Values estimated by a neural network for real and hypothetical materials:

| compound | space group | functional | remark | result |
|---|---|---|---|---|
| HgBr3·2H2O | P2_1/c | ML-r²SCAN+U+rVV10 and HSE06 | - | optical permittivity ε_opt 3.5 |
| AgTiO2F | Ima2 | ML-DFT-r2SCAN | - | static dielectric constant 47 |
| CsReO4 | P2_1/m | ML-DFT-r2SCAN | without LO-TO splitting | highest optical phonon frequency at Γ 984 cm-1 |
| BaCaPCl | R3m | ML-r²SCAN+rVV10 | - | electron effective mass 0.5 m0 |